Machine-learning estimates, not calculations

Task: estimate the estimated HSE06 result for Mo atom at an interstitial site in the +2 charge state in SrTiO3 (tetragonal).
Answer: kinetic barrier to long-range diffusion 1.87 eV